Estimated by a model fitted to DFT

{"compound": "monoclinic HfO2", "system": "Ag_Hf-W_Hf complex", "method": "estimated HSE06", "remark": "shallow levels aren't counted", "transition level below conduction band (-2/-3) [eV]": 1.45}
{"compound": "wurtzite GaN", "space_group": "P63mc", "system": "S on N's site next to interstitial C", "method": "estimated HSE06", "remark": "shallow levels aren't counted", "E_C − ε(+2/+1) [eV]": 2.08}
{"compound": "baddeleyite (ZrO2)", "system": "P substituting for O immediately neighbouring interstitial Cr", "method": "ML-HSE06", "remark": "shallow levels aren't counted", "+1/0 level below the conduction band minimum [eV]": 1.96}
{"compound": "wurtzite AlN", "space_group": "P63mc", "system": "Ni at an Al site beside a Be atom occupying an Al site", "method": "estimated HSE06", "remark": "shallow levels aren't counted", "depth of the -2/-3 level below the CBM [eV]": 0.12}